Predictions of a model fitted to DFT for real and hypothetical materials (not calculations)

Tm6Au5Sn in Immm by ML-r2SCAN => imaginary part of the dielectric constant at a wavelength of 633 nm 11.3
RbNa2AgBr4 in Cmcm by ML-r2SCAN + spin-orbit coupling => valence-band spin splitting Δ$_v$ 0.00 meV